However they are worded, all statements below give machine-learned estimates of the named method's results, not calculations or measurements. Some random noise has been added.

For the relaxed separation energy per unit area of Ca(111) on Ti-ended Ti2AlC(0001) (211 MAX structure) with an amount of C equivalent to 3/4 ML where the two meet (remark: this method has passed no lab check, and failed one on pairs that react), ML-predicted r2SCAN+rVV10 yields about 3.21 J/m².
Density functional theory with ML-predicted r2SCAN puts the interfacial segregation energy for Mg occupying one Ge site at the interface of Ge(110) with an overlayer of Ru2Si (Co2Si type) (remark: an idealized interface) at -1.6 eV.
Modelling As occupying one O site and S on the O sublattice on neighbouring sites in ZnO (P63mc) with ML-predicted HSE06, one finds that the pair binding energy (neutral charge states, negative if unbound) is 0.1 eV.
The ML-predicted r2SCAN value of the interfacial work of separation for Ru(0001) in contact with CuAl2-type Ni2B(101) across an interface containing 1.3e15 atoms/cm² of C (remark: not checked against measurements) is about 3.0 J/m2.
The ML-predicted HSE06 value of the pair binding energy (energy of the isolated neutral defects minus that of the neutral pair) for the nearest-neighbour configuration of Li at an interstitial site and one N atom in place of a host O atom in fluorite CeO2 is 2.5 eV.
In ML-predicted HSE06, the defect-pair binding energy associated with interstitial O paired with a single H atom replacing O at nearest-neighbour distance in cuprite Cu2O (remark: all defects neutral) is about 1.1 eV.
With ML-predicted r2SCAN, the interfacial work of separation for a film of In(101) on molybdenum disilicide-type WSi2(001) with H at a dose of 1.3e15 cm^-2 at the interface (remark: not checked against measurements) is 0.4 J/m2.
With exchange and correlation described by ML-predicted r2SCAN, the work of separation for the Ru(0001)/NbC(001) (rock salt structure) boundary decorated with 0.86 ML of Cl (remark: not checked against measurements) is about 1.44 J/m².
Entry for S at a site normally held by Ge and the Ba-on-Ge substitution on neighbouring sites in SiGe, ordered as zinc blende (the real alloy is random): ML-predicted HSE06 complex binding energy (sum of the two neutral formation energies minus that of the neutral pair) = 2.6 eV.
If you need the interfacial dopant segregation energy for CaGe on Ge(110) with Sb on a host lattice site at the interface (remark: an idealized interface), ML-predicted r2SCAN gives -1.0 eV.
Applied to Sn substituting for Si at an interface site in the Cd/Si(110) stack (remark: an idealized interface), ML-predicted r2SCAN gives the bulk-to-interface segregation energy as -0.45 eV.
The predicted interfacial work of separation for Sb(0001)/Sc2O3(110) (bixbyite structure) with 1.0e15 P atoms per square centimetre between film and substrate (remark: this method failed a lab check: a work of adhesion's change between two substrates), using ML-predicted r2SCAN+rVV10, is 0.39 J/m².
Modelling a vacancy on the Mo sublattice in the first coordination shell of the Zn-on-Te substitution in monolayer MoTe2 (remark: all defects neutral) with ML-predicted HSE06, one finds that the defect-pair binding energy is about 1.30 eV.
Density functional theory with ML-predicted HSE06 puts the attachment energy (one extra neutral interstitial joining a neutral cluster, positive if bound) for the complex formed when the Ru interstitial joins the Te4V complex in Si at 0.7 eV.
